rhombohedral Sc4Ru2IrZn (R-3m)
functional: ML-DFT-r2SCAN
estimated bandgap energy: 0.0 eV

P-43m Cu3NbSe4(110) on C2/m Ga2O3(100)
functional: ML-r2SCAN+rVV10 with HSE06 band edges
valence band offset (Cu3NbSe4 relative to Ga2O3): 3.0 eV

orthorhombic Hf2ZnScO5 (Cmc21)
functional: ML-DFT-r2SCAN
remark: without LO-TO splitting
highest Γ-point phonon frequency: 640 cm-1

tetragonal CaCo2Ge2 (I4/mmm), Co_Ge + Ge_Co antisite pair, charge: 0
functional: ML-DFT-r2SCAN
close anti-site pair energy: 2.6 eV

rhombohedral GaTi32N28 (R32)
functional: ML-DFT-r2SCAN
estimated bandgap energy: 0.0 eV

In0.0625Ga0.9375As0.6875P0.3125/In0.3125Ga0.6875As0.6875Sb0.3125 heterojunction grown on GaAs(001)
functional: ML-HSE06 + spin-orbit coupling
remark: this method failed a lab check
conduction band offset (In0.3125Ga0.6875As0.6875Sb0.3125 relative to In0.0625Ga0.9375As0.6875P0.3125): -0.2 eV

trigonal SrMnPuO6 (P-31c)
functional: ML-DFT-r2SCAN
mean linear CTE at 300 K: 7 ppm/°C

tantalum on c-BN(110)
functional: ML-r2SCAN with HSE06 band edges
remark: this method failed a lab check
Ec − EF at the interface: 3.1 eV